Surrogate-model predictions

R-3m LiCoO2(10-14) on F-43m GaAs(110)
functional: ML-r2SCAN+rVV10
work of separation: 0.99 J/m2

PdGe(011) with a NbB(111) overlayer
functional: ML-r2SCAN+rVV10
work of separation: 2.98 J/m2

BAs(100) with a TaO2(100) overlayer
functional: ML-r2SCAN+rVV10
remark: this method failed a lab check: work of separation
work of separation: 0.74 J/m2

Fm-3m Pt(111) on Fm-3m Co(110)
functional: ML-r2SCAN+rVV10
work of separation: 4.83 J/m2

InNbO4(010) with a TeO3(01-12) overlayer
functional: ML-r2SCAN+rVV10
work of separation: 1.83 J/m2

Ga3PO7(11-20) with a CeO2(111) overlayer
functional: ML-r2SCAN+rVV10
work of separation: 1.4 J/m2

I4/mcm Hf2Si(001) on I4/mmm NbPd3(101)
functional: ML-r2SCAN+rVV10
work of separation: 4.34 J/m2

NdCd(100) with a ThP(100) overlayer
functional: ML-r2SCAN+rVV10
work of separation: 1.75 J/m2